Surrogate-model predictions

Within ML-predicted hybrid DFT (HSE06), Hf-site P complexed with Hf-site La in monoclinic hafnium(IV) oxide (P2₁/c) is found to have a pair binding energy for Fermi level at the host's own trapped hole's level (energy released on pairing) of 0.83 eV.